Surrogate-model predictions for materials that may not exist (not first-principles results).

With ML-DFT (r2SCAN), we obtain for a (100)-oriented Sr₂Ag₂ZrS₅ surface (#12) (from the bulk band edges) an ionization potential of 4.88 eV. With ML-hybrid DFT (HSE06), we obtain for a (211)-oriented LaMnInO₅ surface (#55) (from the bulk band edges) an ionization potential of 6.82 eV. Calculations on a (110)-oriented Y₃GaO₆ surface (#36) (from the bulk band edges) with ML-DFT (r2SCAN) yield an ionization potential of 5.64 eV. With ML-hybrid DFT (HSE06), we obtain for a (110)-oriented LaGaSiO₅ surface (#15) (from the bulk band edges) an ionization potential of 7.93 eV. With ML-hybrid DFT (HSE06), we obtain for a (110)-oriented NaSbF₆ surface (#225) (from the bulk band edges) an ionization potential of 11.83 eV. With ML-DFT (r2SCAN), we obtain for a (110)-oriented WGeO₅ surface (#15) (from the bulk band edges) an ionization potential of 8.94 eV. With ML-DFT (r2SCAN), we obtain for the (100) surface of BaVO3Br (Pnma) (from the bulk band edges) an ionization potential of 6.37 eV. Calculations on the (10-11) surface of BaSiTeO6 (P312) (from the bulk band edges) with ML-hybrid DFT (HSE06) yield an ionization potential of 8.04 eV.